Surrogate-model predictions for known or invented materials

Compound, Method, Density [g/cc]
"amorphous silicon magnesium tantalum oxide (Mg/(Si+Mg+Ta) = 0.21, Ta/(Si+Mg+Ta) = 0.11)", an ML model of a learned potential, 3.0
amorphous Ag50Si28Al22 oxide, an ML model of a learned potential, 3.6
amorphous Mg41Sr37Si22 oxide, an ML model of a learned potential, 3.6
amorphous Al37Si34Sc17Sr12 oxide, an ML model of a learned potential, 3.0
"amorphous aluminum silicon scandium oxide (Si/(Al+Si+Sc) = 0.26, Sc/(Al+Si+Sc) = 0.13)", an ML model of a learned potential, 2.8
"amorphous Ge-Se-Te (33 at.% Se and 29 at.% Te, balance Ge)", an ML model of a learned potential, 4.8
"amorphous Te-Si-Ge (18 at.% Si and 14 at.% Ge, balance Te)", an ML model of a learned potential, 4.7
"amorphous silicon titanium aluminum oxide (Ti/(Si+Ti+Al) = 0.41, Al/(Si+Ti+Al) = 0.16)", an ML model of a learned potential, 2.9
amorphous As32Si12Ge41Te15, an ML model of a learned potential, 4.8
amorphous silicon scandium oxide (Si0.81Sc0.19O1.905), an ML model of a learned potential, 2.4
"amorphous Te-Sb-Si-Se (18 at.% Sb, 13 at.% Si and 11 at.% Se, balance Te)", an ML model of a learned potential, 5.1
amorphous S58Ta42 oxynitride with 29% N, an ML model of a learned potential, 5.0
amorphous Y40Al41Ge19 oxide, an ML model of a learned potential, 4.1
amorphous silicon magnesium oxide (Mg/(Si+Mg) = 0.37), an ML model of a learned potential, 2.5
"amorphous S-As-Sb-Se (36 at.% As, 16 at.% Sb and 8 at.% Se, balance S)", an ML model of a learned potential, 3.8
amorphous Sb78Sc22 oxide, an ML model of a learned potential, 4.3